# Values estimated by a neural network for materials that may not exist (not first-principles results)

With ML-r²SCAN+rVV10 with HSE06 band edges, we obtain for the monolayer WSe2/NbSe2 interface (remark: this method failed a lab check) an electron barrier of 1.85 eV.

With ML-r²SCAN+rVV10 with HSE06 band edges, we obtain for the monolayer MoSSe (S side down)/TiS2 interface (remark: this method failed a lab check) an electron barrier of 1.40 eV.

Calculations on monolayer MoSi2N4 on Co(0001) with ML-r²SCAN+rVV10 with HSE06 band edges (remark: this method failed a lab check) yield an electron barrier of 0.40 eV.

With ML-r²SCAN+rVV10 with HSE06 band edges, we obtain for the monolayer InSe/MoSi2(110) interface (remark: this method failed a lab check) an electron barrier of 0.24 eV.

Calculations on the monolayer InSe/Mo(111) interface with ML-r²SCAN+rVV10 with HSE06 band edges (remark: this method failed a lab check) yield an electron barrier of 1.00 eV.

With ML-r²SCAN+rVV10 with HSE06 band edges, we obtain for the monolayer PtTe2/Os(0001) interface (remark: this method failed a lab check) an electron barrier of 1.02 eV.

With ML-r²SCAN+rVV10 with HSE06 band edges, we obtain for the monolayer HfS2/Cu(111) interface (remark: this method failed a lab check) an electron barrier of 0.25 eV.

Calculations on monolayer PbI2 on Ru(10-10) with ML-r²SCAN+rVV10 with HSE06 band edges (remark: this method failed a lab check) yield an electron barrier of 0.20 eV.

Calculations on the monolayer MoS2/HfN(100) interface with ML-r²SCAN+rVV10 with HSE06 band edges (remark: this method failed a lab check) yield an electron barrier of 0.32 eV.

With ML-r²SCAN+rVV10 with HSE06 band edges, we obtain for monolayer PbI2 on Pd(111) (remark: this method failed a lab check) an electron barrier of 0.66 eV.

Calculations on the monolayer GaTe/Ga(010) interface with ML-r²SCAN+rVV10 with HSE06 band edges (remark: this method failed a lab check) yield an electron barrier of 0.66 eV.

Calculations on the monolayer HfSe2/NbN(100) interface with ML-r²SCAN+rVV10 with HSE06 band edges (remark: this method failed a lab check) yield an electron barrier of 0.15 eV.

Calculations on monolayer GaTe on As(01-12) with ML-r²SCAN+rVV10 with HSE06 band edges (remark: this method failed a lab check) yield an electron barrier of 0.82 eV.

Calculations on the monolayer arsenene/HfN(100) interface with ML-r²SCAN+rVV10 with HSE06 band edges (remark: this method failed a lab check) yield an electron barrier of 0.44 eV.

With ML-r²SCAN+rVV10 with HSE06 band edges, we obtain for the monolayer SnSe/PdTe2 interface (remark: this method failed a lab check) an electron barrier of 1.09 eV.

Calculations on the monolayer α-In2Se3 (octahedral In down)/Mo(110) interface with ML-r²SCAN+rVV10 with HSE06 band edges (remark: this method failed a lab check) yield an electron barrier of 0.19 eV.

Calculations on the monolayer GaSe/Cd(0001) interface with ML-r²SCAN+rVV10 with HSE06 band edges (remark: this method failed a lab check) yield an electron barrier of 0.51 eV.

Calculations on the monolayer ZrS2/Au(111) interface with ML-r²SCAN+rVV10 with HSE06 band edges (remark: this method failed a lab check) yield an electron barrier of 0.33 eV.

With ML-r²SCAN+rVV10 with HSE06 band edges, we obtain for the monolayer MoSSe (S side down)/Hf(0001) interface (remark: this method failed a lab check) an electron barrier of 0.80 eV.

Calculations on the monolayer HfSe2/Ir(100) interface with ML-r²SCAN+rVV10 with HSE06 band edges (remark: this method failed a lab check) yield an electron barrier of 0.46 eV.

Calculations on the monolayer MoSSe (S side down)/TiSe2 interface with ML-r²SCAN+rVV10 with HSE06 band edges (remark: this method failed a lab check) yield an electron barrier of 1.03 eV.

Calculations on the monolayer BiOI/Pd(111) interface with ML-r²SCAN+rVV10 with HSE06 band edges (remark: this method failed a lab check) yield an electron barrier of -0.24 eV.

With ML-r²SCAN+rVV10 with HSE06 band edges, we obtain for the monolayer ZrS3/Al(100) interface (remark: this method failed a lab check) an electron barrier of 0.11 eV.

With ML-r²SCAN+rVV10 with HSE06 band edges, we obtain for monolayer Bi2Se3 on Rh(100) (remark: this method failed a lab check) an electron barrier of -0.53 eV.